Rough figures, taken from calculations and perturbed at random

{"compound": "Si", "system": "N_Si-N_i", "method": "approximate HSE", "binding energy of the complex (neutral defects, > 0 is attractive) [eV]": 2.46}